Neural-network predictions for real and hypothetical materials

CoGaSn2Sb3 in R-3m by ML-DFT-r2SCAN -> lowest plasmon 15.0 eV
La10Si8C3 in P-62m by ML-DFT-r2SCAN -> lowest plasmon 13.1 eV
HoMn6Sn6 in P6/mmm by ML-DFT-r2SCAN -> lowest plasmon 15.2 eV
Sr3Pd2Y3 in C2/m by ML-DFT-r2SCAN -> lowest plasmon 9.6 eV
tetragonal Ni5GaSe in P4/mmm by ML-DFT-r2SCAN -> lowest plasmon 18.4 eV
Y4Pt5Ge in C2/m by ML-DFT-r2SCAN -> lowest plasmon 12.8 eV
tetragonal Nd6N13Mg4 in P4/n by ML-DFT-r2SCAN -> lowest plasmon 2.9 eV
Au2MgInS4 in I-4 by ML-DFT-r2SCAN -> lowest plasmon 3.6 eV